The numbers that follow are not calculations or measurements: all are machine-learned estimates of what the specified method would give. Some random noise has been added.

ML-HSE06 pair binding energy (neutral charge states, negative if unbound) for SiGe, ordered as zinc blende (the real alloy is random) containing a single Fe interstitial and one N atom in an interstitial position as nearest neighbours: about 1.69 eV.
Applied to the nearest-neighbour pair of the Ru interstitial and interstitial Zr in SiGe, ordered as zinc blende (the real alloy is random), ML-HSE06 gives the pair binding energy (neutral charge states, negative if unbound) as 1.4 eV.
The ML-HSE06 number for the binding energy (cost of moving the two defects far apart, all species neutral) of the Sr-on-Si substitution in the first coordination shell of the As-on-Si substitution in SiGe, ordered as zinc blende (the real alloy is random) is 1.1 eV.
For a monovacancy with two As and one Bi substituted in its first shell in germanium, ML-HSE06 gives the total binding energy (energy released on assembling the neutral cluster from isolated neutral defects) as 4.58 eV.
We report the ML-HSE06 pair binding strength (energy by which the neutral pair lies below its separate neutral constituents) for the 1NN complex of a single Fe interstitial with interstitial Fe in germanium as 1.67 eV.
The short answer is that the ML-HSE06 binding energy for the first-neighbour pair formed by one C atom in place of a host Si atom and the Li_i defect in SiGe (remark: all defects neutral) is 0.4 eV.
Within ML-HSE06, the complex binding energy (sum of the two neutral formation energies minus that of the neutral pair) for interstitial Ta and Au substituting for Si on neighbouring sites in SiGe comes to about 1.8 eV.
